{"formula": "orthorhombic Ba5Sb4(100)/cubic SiGe(110) stack", "xc": "ML-r2SCAN+rVV10", "remark": "this method failed a lab check", "interface separation energy [J/m^2]": 1.49}
{"formula": "Fd-3m MgAl2O4(111) on P63/mmc Al5C3N(0001)", "xc": "ML-r2SCAN+rVV10", "remark": "this method failed a lab check", "interface separation energy [J/m^2]": 2.00}